{"formula": "Ba6Al5Zn6Ga16", "sg": "C2/m", "xc": "ML-DFT-r2SCAN", "ħω_p [eV]": 3.2}
{"formula": "CaTiO3 (calcium titanium trioxide)", "sg": "R-3", "case": "(0001) face", "xc": "ML-r²SCAN+U", "ionization energy [eV]": 4.1}
{"formula": "InYTlKSe4", "sg": "P2/m", "case": "(001) face, from the bulk band edges", "xc": "ML-DFT-HSE06", "ionization energy [eV]": 3.5}
{"formula": "amorphous Mo70W22Al8 oxide", "xc": "ML-r²SCAN+rVV10", "remark": "a learned potential made the glass", "Young's modulus of elasticity [GPa]": 38}